| compound | symmetry | case | functional | remark | result |
|---|---|---|---|---|---|
| Mg<sub>3</sub>W<sub>4</sub>Se<sub>4</sub>S<sub>4</sub>I<sub>6</sub> | #1 | - | ML-G0W0 with spin-orbit coupling | - | estimated band gap 2.1 eV |
| tetragonal CoSn<sub>2</sub>(110)/orthorhombic ZrPtGe(001) stack | - | - | ML-r²SCAN+rVV10 | this method failed a lab check | work of separation 2.6 J/m² |
| F-43m AlSb(110) on Immm CsO(011) | - | - | ML-r²SCAN+rVV10 with HSE06 band edges | - | valence offset (film less substrate) -0.2 eV |
| ScSi2O6 | I4/mcm | - | ML-r2SCAN | without LO-TO splitting | top optical phonon 1118 cm-1 |
| LiW<sub>2</sub>O<sub>4</sub>IBr<sub>4</sub> | #2 | - | ML-r²SCAN+rVV10, without spin-orbit coupling, averaged at 300 K, over all directions | - | mean hole mass 1.1 mₑ |
| N in Cu at 850 K | - | - | ML-r2SCAN | - | free energy of segregation to grain boundaries -0.6 eV |
| AgFeS<sub>2</sub> | #33 | - | ML-r²SCAN+rVV10 | without LO-TO splitting | top optical phonon 374 cm-1 |
| Gd<sub>4</sub>N<sub>2</sub>SeS<sub>2</sub> | #12 | - | ML-r²SCAN and HSE06 | - | static permittivity 16 |
| Sc<sub>17</sub>GaMo<sub>3</sub>O<sub>36</sub>(010) slab | #1 | from the bulk band edges | ML-HSE06 | - | ionization energy 7.7 eV |
| RbCe<sub>2</sub>AsS<sub>8</sub> | #8 | - | ML-r²SCAN+rVV10 | - | mean electron mass 34 m_e |
| Cs2Li2GeO4 | Ibam | - | ML-r2SCAN | - | static permittivity 9 |
| In0.1875Al0.3125Ga0.5Sb/Zn0.875Mg0.125S0.375Te0.625 on In0.625Ga0.375As(001) | - | - | ML-HSE06+SOC | this method failed a lab check | electron barrier from the first layer into the second -0.1 eV |
| HgCd<sub>2</sub>Te<sub>3</sub> | #36 | lithium substitutional on mercury (Li<sub>Hg</sub>) | ML-r²SCAN+rVV10 with HSE06 band edges | further charges may be stable | transition level above valence band (0/-1) 0.0 eV |
| Ca<sub>2</sub>YNbO<sub>6</sub> | #14 | - | ML-r2SCAN | - | electronic permittivity 4.3 |
| Y8Se9S3O48 | P21 | - | ML-r2SCAN | - | hole mass 32 m_e |
| a-HfO<sub>2</sub> with a MoSc overlayer | - | - | ML-r2SCAN | a learned potential made the glass; this method failed a lab check | effective work function 3.4 eV |
| Cd<sub>3</sub>Co<sub>3</sub>(NO<sub>4</sub>)<sub>4</sub> | #14 | - | ML-r²SCAN+U | - | hole mass 11 m_e |
| ordered ScSb<sub>0.8</sub>As<sub>0.2</sub> | #139 | - | ML-r²SCAN+rVV10 | - | shear modulus 44 GPa |
| VGe<sub>2</sub> contact on AlGaAs<sub>2</sub>(110) | - | - | ML-r²SCAN with HSE06 band edges | this method failed a lab check | electron barrier 0.9 eV |
| Ru<sub>2</sub>Zn<sub>6</sub>Ga | #12 | - | ML-r2SCAN | - | shear modulus 58 GPa |
| MoPt<sub>2</sub>Si<sub>3</sub> contact on Cd<sub>2</sub>SeTe(001) | - | - | ML-r2SCAN | - | interface energy 0.9 J/m² |
| Sr<sub>3</sub>W<sub>2</sub>O<sub>9</sub> | #15 | gallium substitutional on oxygen (Ga<sub>O</sub>), in the growth that favours it most | ML-r²SCAN with HSE06 band edges | further charges may be stable | formation energy with Fermi level in mid gap 0.6 eV |
| NaFeIn2 | Pmmm | (112) surface | ML-r2SCAN | - | work function 3.6 eV |
| K<sub>2</sub>CuAlP<sub>2</sub>(112) slab | #115 | - | ML-r²SCAN+rVV10 | - | surface energy 0.5 J/m2 |
| C<sub>6</sub>H<sub>8</sub>AgIN<sub>2</sub> | #2 | - | ML-HSE06 | - | estimated band gap 3.5 eV |
| amorphous As13S87 | - | - | ML-r²SCAN+rVV10 | a learned potential made the glass | Young's modulus 11 GPa |
| monolayer PdSe2 on PdBi2 | - | - | ML-r²SCAN+rVV10 with HSE06 band edges | this method failed a lab check | electron barrier 0.6 eV |
| MgAs<sub>2</sub>S<sub>4</sub>(001) slab | #12 | from the bulk band edges | ML-HSE06 | - | ionization energy 6.0 eV |
| GaB<sub>31</sub>N<sub>32</sub> | #215 | - | ML-HSE06 | - | estimated band gap 5.7 eV |
| Co3B7O13Br | F222 | (001) surface | ML-r²SCAN+U | - | surface energy 1.0 J/m2 |
| orthorhombic AlInN<sub>2</sub>(010) [wurtzite (10-10)] on top of orthorhombic ZnSiN<sub>2</sub>(010) | - | - | ML-r²SCAN+rVV10 with HSE06 band edges | - | valence offset (film less substrate) 0.4 eV |
| Au<sub>2</sub>ZrIn | #139 | - | ML-r2SCAN | - | plasma frequency 5.2 eV |